Machine-learning estimates, not calculations

{"formula": "corundum (Al2O3)", "case": "Sr occupying one Al site in the first coordination shell of a single Al vacancy", "xc": "ML-predicted HSE06", "energy lowering upon pairing, Sr_Al(+1) + v_Al(+1) → Sr_Al–v_Al(+2) [eV]": 2.29}
{"formula": "β-Ga2O3", "case": "interstitial Mn next to Mg at a site normally held by Ga", "xc": "estimated HSE06", "binding energy (positive if they attract) (Mg_Ga(-1) + Mn_i(0) → Mg_Ga–Mn_i(-1)) [eV]": 0.2}
{"formula": "quartz-type GeO2", "case": "single Fe atom replacing Ge with Ti at a site normally held by Ge as its nearest neighbour", "xc": "ML-HSE06", "neutral-state association energy [eV]": 0.22}
{"formula": "Hf0.5Zr0.5O2 in hafnia's polar orthorhombic form, with Hf and Zr in alternate (001) planes", "case": "first-neighbour pair formed by a single Fe interstitial and the C-on-O substitution", "xc": "estimated HSE06", "binding energy of the pair in charge state +1 [eV]": 1.45}